All results below come from a machine-learned surrogate that estimates what the named method would give; none is a calculation or measurement. Some random noise has been added.

With ML-r2SCAN, the dopant segregation energy (positive if the dopant prefers the semiconductor interior to every interface site) for Zn at an interstitial site sitting between the TaB2 film and the Si(110) surface (remark: an idealized interface) is -1.9 eV.
Using ML-r2SCAN, we find that the interface segregation energy (lowest-energy interface site minus semiconductor bulk site) for a substitutional Te atom at the interface that Si(111) forms with IrGe (remark: an idealized interface) is -1.1 eV.
The table lists the ML-r2SCAN segregation energy (energy change on moving the dopant from inside the semiconductor to its most stable interface site) for Se substituting for Ge at the interface of Ge(001) with an overlayer of Au (fcc) (remark: an idealized interface) as -1.85 eV.
As for amorphous Lu0.8Ti0.2O1.6 on Si(001) with a single Cl interstitial at the interface (remark: an idealized interface; a learned potential made the glass), the segregation energy per dopant atom with ML-r2SCAN comes out at about -3.8 eV.
The ML-r2SCAN functional places the segregation energy (dopant energy at the best interface site minus that inside the semiconductor) for one Al atom in place of a host Ge atom at the interface that Ge(111) forms with CuSe2 (remark: an idealized interface) at -0.8 eV.
Within the ML-r2SCAN approximation, the segregation energy (dopant energy at the best interface site minus that inside the semiconductor) for an extra Pt atom between lattice sites at the interface between Ni4B3 and Si(001) (remark: an idealized interface) takes the value -2.58 eV.
Turning to H at an interstitial site at the interface between Sb (arsenic type) and Si(001) (remark: an idealized interface), the ML-r2SCAN interfacial segregation energy amounts to -0.7 eV.
If you need the interface segregation energy for an extra N atom between lattice sites placed at the amorphous TiO2-on-Ge(001) interface (remark: an idealized interface; a learned potential made the glass), ML-r2SCAN gives about -1.3 eV.
Next is substitutional Mg on the Ge site at an interface site in the NbIr3 (relaxed from COD 1538111)/Ge(110) stack (remark: an idealized interface), where ML-r2SCAN puts the interface segregation energy at -2.93 eV.
Going by ML-r2SCAN, the best-site segregation energy for the C_i defect sitting between the amorphous La0.6Sc0.4O1.5 film and the SiGe(001) surface (remark: an idealized interface; a learned potential made the glass) should be -2.44 eV.
Checked the ML-r2SCAN bulk-to-interface transfer energy (dopant energy at the best interface site minus that in the semiconductor) for the Al interstitial located at the Si(001)/Yb boundary (remark: an idealized interface) and got about -3.1 eV.
